ML-DFT (r2SCAN) predicts that a film of Sc on a-Al2O3, with 7 O/nm² at the interface (remark: a learned potential made the glass) has an unrelaxed work of adhesion of 2.84 J m-2.